Output of a DFT surrogate for materials that may not exist (not first-principles results):

We ran ML-r2SCAN with HSE06 band edges on Mo3Ge on top of diamond(110) (remark: this method failed a lab check) and found that its electron injection barrier is 4.34 eV.